Calculated results with some random noise added

crystal & symmetry & case & theory & remark & result \\
\hline
m-HfO$_2$ & - & complex formed by C on the O site and C on the O site & approximate HSE & C_O–C_O(+4) has rearranged away from the named sites; a level of C_O–C_O may be missing & (4+/2+) charge transition level above the VBM 1.91 eV \\
wurtzite GaN & - & interstitial Ge diffusion, doubly positive & approximate r²SCAN & - & migration energy in the (0 0 1) plane 1.27 eV \\
monoclinic ZrO$_2$ & P2$_1$/c, monoclinic & complex formed by a native O interstitial and Cl on the O site & approximate HSE & - & (+/−) charge transition level above the VBM 2.16 eV \\
wurtzite AlN & - & complex formed by Mg on the Al site and Mg on the Al site & approximate HSE & - & E$_b$ for Mg$_\text{Al}^{0}$ + Mg$_\text{Al}^{0}$ → (Mg$_\text{Al}$–Mg$_\text{Al}$)$^{0}$ (energy cost of separating the pair) 0.22 eV \\
beta-Ga2O3 & C2/m & Fe on Ga's site next to S on O's site & approximate HSE & Fe_Ga–S_O(+4) may not be converged; S_O(+4) may not be converged; the host may rearrange around S_O(+4) & E$_b$ for Fe$_\text{Ga}^{0}$ + S$_\text{O}^{4+}$ → (Fe$_\text{Ga}$–S$_\text{O}$)$^{4+}$ (energy cost of separating the pair) -0.01 eV \\
α-quartz SiO$_2$ & - & interstitial Sn diffusion, net charge 0 & approximate r²SCAN & r2SCAN's barrier changed by +0.57 eV from the smaller supercell to the larger, so it may not be converged in the cell's size; The lowest form's or the saddle's largest moves, in the smaller cell and then in HSE06, add up to over 0.8 Å, so HSE06's value is less sure & ΔE$_m$ ([0 0 1] direction) 0.5 eV \\
h-BN & - & complex formed by Si on the B site and Al on the B site & approximate HSE & - & E$_b$ for Al$_\text{B}^{0}$ + Si$_\text{B}^{+}$ → (Al$_\text{B}$–Si$_\text{B}$)$^{+}$ (energy cost of separating the pair) 0.18 eV \\
ZnTe & F-43m & H migration by the interstitial mechanism, zinc-blende, charge -1 & approximate r²SCAN & - & 3D migration barrier 1.05 eV \\
2H-WSe$_2$ & - & complex formed by a W monovacancy and N on the Se site & approximate HSE & N_Se–v_W(0) is lower with its parts further apart & E$_b$ for N$_\text{Se}^{0}$ + V$_\text{W}^{0}$ → (N$_\text{Se}$–V$_\text{W}$)$^{0}$ (energy cost of separating the pair) 0.23 eV \\
wurtzite ZnO & P6$_3$mc, hexagonal & complex formed by a Zn monovacancy and Mg on the Zn site & approximate HSE & - & E$_b$ for Mg$_\text{Zn}^{0}$ + V$_\text{Zn}^{0}$ → (Mg$_\text{Zn}$–V$_\text{Zn}$)$^{0}$ (energy cost of separating the pair) 0.19 eV \\
β-Si$_3$N$_4$ & - & complex formed by C on the Si site and C on the N site & approximate HSE & - & E$_b$ for p-type limit, E$_F$ = E$_v$ (energy cost of separating the pair) 0.84 eV \\
diamond (C) & - & complex formed by an O substitutional and a B substitutional & approximate HSE & - & E$_b$ for neutral pair from neutral constituents (energy cost of separating the pair) 4.65 eV \\